Machine-learning estimates for possibly hypothetical materials (not calculations).

With ML-DFT-r2SCAN, we obtain for the (012) face of orthorhombic La2TmTiIr4 [Immm] an adsorption energy of OH calculated with the r²SCAN functional of -2.04 eV.

Calculations on the (01-15) face of rhombohedral Pt2Au3 [R-3m] with ML-DFT-r2SCAN yield a work function Φ of 5.43 eV.

With ML-r2SCAN+rVV10 with HSE06 band edges, we obtain for Ag(111) on CaZrO3(001) (orthorhombic perovskite structure) an n-type barrier height of 2.10 eV.

Calculations on an Au-on-Si substitution in orthorhombic silicon(IV) sulfide (SiS2) [Ibam] (in the growth regime where the defect forms most readily) with ML-r2SCAN+rVV10 with HSE06 band edges (remark: further charges may be stable) yield a defect formation energy E^f for a mid-gap Fermi level of 2.32 eV.